Surrogate-model predictions

Formula, Functional, Remark, Result
orthorhombic Y3Ge5 (001) grown on hexagonal KSnAs (10-10), estimated r2SCAN+rVV10, this method failed a lab check: work of separation, work per unit area to separate the interface into two free surfaces 0.86 J/m²
hexagonal hafnium (0001) grown on monoclinic niobium diarsenide (20-1), estimated r2SCAN+rVV10, -, work per unit area to separate the interface into two free surfaces 3.69 J/m²
monoclinic zirconium tritelluride (001) grown on trigonal germanium dioxide (10-11), estimated r2SCAN+rVV10, this method failed a lab check: work of separation, work per unit area to separate the interface into two free surfaces 0.38 J/m²
Ca-terminated calcium titanate (010)/vanadium (110) interface, estimated r2SCAN+rVV10, this method failed a lab check: a work of adhesion's change between two substrates, reversible work per unit area to separate the interface into two free surfaces 1.7 J/m²
tetragonal manganese aluminum (001) grown on C40 niobium digermanide (0001), estimated r2SCAN+rVV10, -, work per unit area to separate the interface into two free surfaces 3.67 J/m²
Fm-3m Ca(100) on Pnnm NiSb2(010), estimated r2SCAN+rVV10, -, work per unit area to separate the interface into two free surfaces 2.47 J/m²
Pm-3m LaZn(110) on P21/c SrBiO3(10-1), estimated r2SCAN+rVV10, this method failed a lab check: work of separation, work per unit area to separate the interface into two free surfaces 3.83 J/m²
cubic ScPd3 (111) grown on cubic rubidium selenide (111), estimated r2SCAN+rVV10, this method failed a lab check: work of separation, work per unit area to separate the interface into two free surfaces 0.91 J/m²
cubic yttrium dihydride (111) grown on orthorhombic gold(III) oxide (100), estimated r2SCAN+rVV10, this method failed a lab check: work of separation, work per unit area to separate the interface into two free surfaces 5.51 J/m²
trigonal Ti6O (0001) grown on rhombohedral calcium carbonate (0001), estimated r2SCAN+rVV10, this method failed a lab check: work of separation, work per unit area to separate the interface into two free surfaces 1.69 J/m²
P21 HfZrO4(10-2) [ferroelectric hafnia (210)] on P63/mmc CuAlO2(11-20), estimated r2SCAN+rVV10, -, work per unit area to separate the interface into two free surfaces 2.02 J/m²
hexagonal technetium (10-11) grown on orthorhombic disilicon dinitride oxide (100), estimated r2SCAN+rVV10, this method failed a lab check: work of separation, work per unit area to separate the interface into two free surfaces 3.06 J/m²